Surrogate-model predictions

| formula | theory | remark | work of separation W_sep [J/m^2] |
|---|---|---|---|
| cubic HfW2 (111) on top of cubic AcH2 (111) | ML-r²SCAN+rVV10 | - | 2.5 |
| hexagonal LiPd (10-10) on top of orthorhombic BaSiO3 (001) | ML-r²SCAN+rVV10 | this method failed a lab check: work of separation | 0.9 |
| cubic HfW2 (100) on top of tetragonal MoSi2 (110) | ML-r²SCAN+rVV10 | - | 4.5 |
| P4/mmm Ba2Nb5O9(001) on I-42d CdSnAs2(100) | ML-r²SCAN+rVV10 | this method failed a lab check: work of separation | 0.8 |
| bcc Nb (110) on top of antifluorite K2Te (110) | ML-r²SCAN+rVV10 | this method failed a lab check: work of separation | 0.9 |
| NbN (110) covered by Pt3Sn (111) | ML-r²SCAN+rVV10 | this method has passed no lab check, and failed one on pairs that react | 3.3 |
| P63/mmc Hf(10-11) on P63/mmc Co(0001) | ML-r²SCAN+rVV10 | - | 4.4 |
| P-3m1 Mg3Sb2(10-11) on Pnma BaI2(001) | ML-r²SCAN+rVV10 | - | 0.4 |
| BaO (110) covered by CuAu (101) | ML-r²SCAN+rVV10 | this method failed a lab check: a work of adhesion's change between two substrates | 1 |
| cubic Sc3InN (110) on top of tetragonal CuInSe2 (101) | ML-r²SCAN+rVV10 | this method failed a lab check: work of separation | 2.2 |
| I-42d SiO2(001) on Fm-3m SrSe(100) | ML-r²SCAN+rVV10 | - | 1.1 |
| P63mc AlN(10-10) on C2/m GaTe(20-1) | ML-r²SCAN+rVV10 | - | 0.4 |